Estimates for ideal, clean interfaces

Fd-3m C(100) on Fm-3m SrPo(100) by ML-r²SCAN+rVV10 => work of separation 0.84 J/m^2